1. Hf₂YAu₃ (space group P4mm): ML-DFT-r2SCAN stiffness coefficient c33 183 GPa
2. BaFe₄VO₇ (space group I4/mmm): ML-r2SCAN+U stiffness coefficient c33 201 GPa
3. Ta₃GaSn₃Ge₂ (space group P3̄m1): ML-DFT-r2SCAN stiffness coefficient c33 196 GPa
4. NaGaP₂O₇ (space group P2₁/c): ML-r2SCAN+U stiffness coefficient c33 156 GPa
5. Fe₁₄Co₂SiB₂ (space group Pmmn): ML-DFT-r2SCAN stiffness coefficient c33 307 GPa
6. Hf3MnN (space group Cmcm): ML-DFT-r2SCAN stiffness coefficient c33 278 GPa
7. Y₂ScN₂ (space group P4/mbm): ML-DFT-r2SCAN stiffness coefficient c33 250 GPa
8. Cu₅Au₆ (space group Immm): ML-DFT-r2SCAN stiffness coefficient c33 191 GPa
9. Na₂ZnB₂O₅ (space group C2/c): ML-r2SCAN+rVV10 stiffness coefficient c33 85 GPa
10. Sr₃Pd₁₆O₃₂ (space group P1̄): ML-DFT-r2SCAN stiffness coefficient c33 222 GPa
11. TlCaSn₂N₂ (space group P3̄m1): ML-r2SCAN+rVV10 stiffness coefficient c33 72 GPa
12. RbNaSnO₃ (space group P1̄): ML-DFT-r2SCAN stiffness coefficient c33 100 GPa